- TiSe2 (Fd-3m), neutral Ti vacancy, Ti-rich: ML-r2SCAN meta-GGA E_form 5.48 eV
- Ba3 Se1 Te2 (P3̄m1), (101̄1) facet, from the bulk band edges: ML-HSE06 hybrid DFT E_vac − E_VBM 4.77 eV
- Rb3 S8 U3 Zr1 (R3̄m): ML-r2SCAN+rVV10 Drude plasma frequency 0.66 eV
- Ni with Sr in solid solution (900 K): ML-r2SCAN meta-GGA GB segregation free energy -2.15 eV
- Ca2 Co2 Ga1 (Immm), (112) facet: ML-r2SCAN meta-GGA workfunction 3.19 eV
- P4/nmm SmSF(001) on R-3m CaGa2As2(10-14): ML-r2SCAN+rVV10 (remark: this method failed a lab check) work of separation W_sep 0.69 J/m²
- La1 O2 Se1 (P2/c): ML-r2SCAN+U+rVV10 orientation-averaged linear expansion coefficient α(300 K) 9.3 10⁻⁶/K
- Zn₀.₁₂₅Cd₀.₁₂₅Mg₀.₇₅S₀.₇₅Se₀.₂₅/SiGe (Ge content 90.625%) heterojunction, strained to ZnSe₀.₃₇₅Te₀.₆₂₅ (001): ML-HSE06+SOC (remark: this method failed a lab check) electron barrier from Zn₀.₁₂₅Cd₀.₁₂₅Mg₀.₇₅S₀.₇₅Se₀.₂₅ into Si₀.₀₉₃₇₅Ge₀.₉₀₆₂₅ -0.53 eV